Machine-learned estimates follow: all values approximate what the named method would give, and none is a calculation or measurement. Some random noise has been added.

We report the surrogate r²SCAN+rVV10 relaxed separation work for the interface between Ru(0001) and Si₃N₄(101̄0) (β-silicon nitride structure) containing 5.7 atoms/nm² of O (remark: this method failed its lab check) as 1.8 J/m2.
Result for the In(101)/RuSi(110) (caesium chloride structure) interface after the addition of C at an areal density of 13.0 nm^-2 (remark: not checked against measurements), surrogate DFT (r2SCAN) level, relaxed separation work (lower of the values for leaving the impurity on the film or on the substrate): 1.1 J/m2.
Within the surrogate DFT (r2SCAN) approximation, the work of separation after relaxation for the Sn(100)/HfN(001) (rock salt structure) interface with a sheet density of 8.0e14 H atoms per cm² (remark: not checked against measurements) takes the value 0.8 J/m2.
What does surrogate r²SCAN+rVV10 give for the relaxed film-substrate work of separation of Ti(0001) bonded to HfC(001) (rock salt structure) with 3.7 atoms/nm² of B in between (remark: this method has passed no lab check, and failed one on pairs that react)? 3.6 J/m2.
The short answer is that the surrogate DFT (r2SCAN) work of adhesion (energy per area to part the interface into relaxed surfaces, leaving the impurity where the energy is lower) for the Sn(100)/B-terminated ScB₂(0001) (aluminium diboride structure) stack with H at 0.83 monolayer coverage between the layers (remark: not checked against measurements) is 0.81 J/m2.
Density functional theory with surrogate DFT (r2SCAN) puts the relaxed work of separation (impurity left on the energetically preferred surface) for In(101) on Ti₅Si₃(101̄0) (Mn5Si3 structure) with 0.91 ML of C where the two meet (remark: not checked against measurements) at 0.3 J/m2.
The impurity-modified work of separation obtained with surrogate r²SCAN+rVV10 for CoSi₂(110) (fluorite structure) coated with Sb(0001), with 1.0e15 atoms/cm² of H at the boundary (remark: this method has passed no lab check, and failed one on pairs that react) is 0.3 J/m2.
Modelling Rh(001)/CaTiO₃(100) (orthorhombic perovskite structure) with 3.7 atoms of C per square nanometre between film and substrate (remark: this method failed a lab check: a work of adhesion's change between two substrates) with surrogate r²SCAN+rVV10, one finds that the film-substrate work of separation (including relaxation, with the impurity remaining on the surface where it is more stable) is 0.9 J/m2.
In the surrogate r²SCAN+rVV10 description of Ag(111) on W₂C(101) (ζ-Fe2N structure) with Ti at 0.67 monolayer coverage where the two meet (remark: this method has passed no lab check, and failed one on pairs that react), the separation energy per unit area (after relaxation, impurity kept on the side that minimizes the energy) is 3.02 J/m2.
If surrogate r²SCAN+rVV10 is used for the Cr(110)-on-TiB(101) (FeB structure) interface carrying H at 0.67 monolayer coverage (remark: this method has passed no lab check, and failed one on pairs that react), the resulting film-substrate work of separation (including relaxation, with the impurity remaining on the surface where it is more stable) is 2.3 J/m2.
